Estimates for ideal, clean interfaces

crystal, method, remark, result
AgScSe2(0001) [P-3m1]/CdSe(11-20) [P63mc] interface, estimated r2SCAN+rVV10, -, work of separation per unit area 0.71 J m⁻²
P63/mmc PdTe(10-10) on P4132 Ta3Al2C(110), estimated r2SCAN+rVV10, -, work of separation per unit area 2.88 J m⁻²
ScSb(100) [Fm-3m]/Co(0001) [P63/mmc] interface, estimated r2SCAN+rVV10, -, work of separation per unit area 2.43 J m⁻²
P213 OsSi(110) on Pna21 MgSiN2(100), estimated r2SCAN+rVV10, -, work of separation per unit area 2.94 J m⁻²
GaSb(110) [F-43m]/K3Bi(0001) [P63/mmc] interface, estimated r2SCAN+rVV10, -, work of separation per unit area 0.35 J m⁻²
FeNi3(111) [Pm-3m]/CaSe(100) [Fm-3m] interface, estimated r2SCAN+rVV10, this method failed a lab check: work of separation, work of separation per unit area 1.23 J m⁻²
Tc(10-11) [P63/mmc]/YNi2(100) [Fd-3m] interface, estimated r2SCAN+rVV10, -, work of separation per unit area 4.1 J m⁻²
OsO2(101) (rutile structure)/Pb(111) interface, estimated r2SCAN+rVV10, "this method has passed no lab check, and failed one on pairs that react", interface separation energy 1.11 J m⁻²